Estimates from a network trained on simulations for materials that may not exist (not first-principles results):

B7Be19Co4Hf3 (P-1)
functional: ML-GGA-PBEsol
resistivity ρ at 300 K: 26.2 μΩ-cm

CN3Sc4Ti4 (Fmm2)
functional: ML-PBEsol + spin-orbit coupling
resistivity ρ at 300 K: 37.8 μΩ-cm

Ta7NbW4 (Immm)
functional: ML-r2SCAN meta-GGA
resistivity ρ at 300 K: 12.8 μΩ-cm

CaNaP2 (R-3m)
functional: ML-r2SCAN meta-GGA
resistivity ρ at 300 K: 52 μΩ-cm